A fitted model's guesses for real and hypothetical materials

1. Im-3m Cs(100)/R-3m RbDyO2(10-11), fit 3: ML-r2SCAN+rVV10 interface dipole Δ 1.88 eV
2. R-3m BaGeF6(01-12)/F-43m GaAs(100), fit 2: ML-r2SCAN+rVV10 interface dipole Δ -0.56 eV
3. I-4 Zr3Te(100)/P21/c HfO2(111): ML-r2SCAN+rVV10 interface dipole Δ -0.09 eV
4. C2/m CuAl(11-2) on Fm-3m BaS(100): ML-r2SCAN+rVV10 interface dipole Δ 1.94 eV
5. F-43m SiC(110)/P-3m1 ZrS2(0001): ML-r2SCAN+rVV10 interface dipole Δ -0.08 eV
6. Pnnm CuSe2(101) on P-3m1 La2O2Se(01-11): ML-r2SCAN+rVV10 interface dipole Δ 0.70 eV
7. R-3 CrBr3(0001)/P-4m2 HgCdTe2(001) [zincblende (100)]: ML-r2SCAN+rVV10 interface dipole Δ 0.13 eV
8. P42/mnm RuO2(100)/F-43m BN(111)B: ML-r2SCAN+rVV10 interface dipole Δ -0.23 eV
9. P42/mbc PdSe(100)/Fm-3m PbTe(100): ML-r2SCAN+rVV10 interface dipole Δ 0.85 eV
10. P-6m2 MoP(10-10)/I-42d CuBS2(110): ML-r2SCAN+rVV10 interface dipole Δ 0.67 eV
11. P-3c1 Mg4Nb2O9(0001) on F-43m AlSb(111)A, fit 2: ML-r2SCAN+rVV10 interface dipole Δ -2.44 eV
12. Fm-3m ZrC(100) on P-3m1 Pr2O3(0001): ML-r2SCAN+rVV10 interface dipole Δ 0.55 eV
13. P63/m Ca5P3O12F(11-20) on Pmn21 Te2SO7(010): ML-r2SCAN+rVV10 interface dipole Δ -0.02 eV
14. R-3c LaAlO3(01-12) on R-3m NaScO2(0001): ML-r2SCAN+rVV10 interface dipole Δ 2.21 eV
15. P212121 KAs(001) on P63/mmc MoSe2(0001): ML-r2SCAN+rVV10 interface dipole Δ -2.22 eV
16. R-3m CdCl2(0001)/Fm-3m Rb2PtCl6(111): ML-r2SCAN+rVV10 interface dipole Δ 0.05 eV
17. P-3m1 BaMg2As2(0001) on P63mc InN(10-10): ML-r2SCAN+rVV10 interface dipole Δ -0.92 eV
18. C2/m TaTe2(20-1)/R-3 MgPdF6(0001): ML-r2SCAN+rVV10 interface dipole Δ -3.35 eV
19. P3121 BaZnO2(0001)/I4/mcm TlInSe2(110): ML-r2SCAN+rVV10 interface dipole Δ -0.25 eV
20. Fm-3m SrF2(110)/P63mc BeO(10-10), fit 2: ML-r2SCAN+rVV10 interface dipole Δ -1.90 eV
21. Pnma GeSe(100)/I-42d AgGaTe2(110): ML-r2SCAN+rVV10 interface dipole Δ -0.11 eV
22. C2/m CuAl(001)/P2/c ScNbO4(010): ML-r2SCAN+rVV10 interface dipole Δ 0.73 eV
23. R-3m NaRhO2(0001)/F-43m GaAs(110): ML-r2SCAN+rVV10 interface dipole Δ -2.30 eV
24. R-3c AlF3(01-12)/Fd-3m ZnGa2O4(110): ML-r2SCAN+rVV10 interface dipole Δ 1.98 eV